# A fitted model's guesses

TiTc(111) [Pm-3m] covered by BaHI(001) [P4/nmm] by ML-r2SCAN+rVV10 (remark: this method failed a lab check) => separation work 1.06 J/m^2
Fd-3m La2Zr2O7(110) on P63/mmc WSe2(0001) by ML-r2SCAN+rVV10 (remark: this method failed a lab check) => separation work 0.30 J/m^2
Pm-3n Mo3Ge(100) on R-3m PtCoO2(0001) by ML-r2SCAN+rVV10 (remark: this method failed a lab check) => separation work 5.97 J/m^2
PbS(100) [Fm-3m] covered by ZrAl3(001) [I4/mmm] by ML-r2SCAN+rVV10 (remark: this method failed a lab check) => separation work 1.52 J/m^2
YOF(0001) [R-3m] covered by WC(11-20) [P-6m2] by ML-r2SCAN+rVV10 (remark: this method failed a lab check) => separation work 0.80 J/m^2
Ni(100) [Fm-3m] covered by Xe(111) [Fm-3m], fit 2 by ML-r2SCAN+rVV10 (remark: this method failed a lab check) => separation work 0.42 J/m^2
CoGe2(201) [Cmce] covered by Li2Te(110) [Fm-3m] by ML-r2SCAN+rVV10 (remark: this method failed a lab check) => separation work 0.87 J/m^2
LaAlO3(10-14) [R-3c] covered by Mo5Si3(101) [I4/mcm] by ML-r2SCAN+rVV10 (remark: this method failed a lab check) => separation work 1.89 J/m^2
WO3(001) [P4/nmm] covered by Ga(111) [Cmce] by ML-r2SCAN+rVV10 (remark: this method failed a lab check) => separation work 0.97 J/m^2
Cmcm ZrTe5(010) on Fm-3m Au(111) by ML-r2SCAN+rVV10 (remark: this method failed a lab check) => separation work 0.71 J/m^2
CuBSe2(101) [I-42d] covered by MgTiO3(01-12) [R-3] by ML-r2SCAN+rVV10 (remark: this method failed a lab check) => separation work 0.81 J/m^2
MgO(100) [Fm-3m] covered by Nb3Au(100) [Pm-3n] by ML-r2SCAN+rVV10 (remark: this method failed a lab check) => separation work 1.26 J/m^2
I4/mcm Ir3Si(101) on Pnma ZrPtGe(100) by ML-r2SCAN+rVV10 (remark: this method failed a lab check) => separation work 4.79 J/m^2
GeO2(10-11) [P3_121] covered by PdCu3(110) [Pm-3m] by ML-r2SCAN+rVV10 (remark: this method failed a lab check) => separation work 1.85 J/m^2
SrTiO3(110) [Pm-3m] covered by WN(10-10) [P-6m2] by ML-r2SCAN+rVV10 (remark: this method failed a lab check) => separation work 1.15 J/m^2
PbI2(0001) [P6_3mc] covered by Ag(111) [Fm-3m] by ML-r2SCAN+rVV10 (remark: this method failed a lab check) => separation work 0.41 J/m^2